{"formula": "As", "sg": "Fmm2", "case": "O on As's site", "xc": "ML-HSE06 hybrid DFT", "remark": "further charges may be stable", "transition level above valence band (0/-1) [eV]": 0.63}
{"formula": "CsK2NbBi2O7", "sg": "P212121", "case": "Cs vacancy, in the growth that favours it most", "xc": "ML-r²SCAN with HSE06 band edges", "remark": "further charges may be stable", "formation energy with Fermi level in mid gap [eV]": 0.54}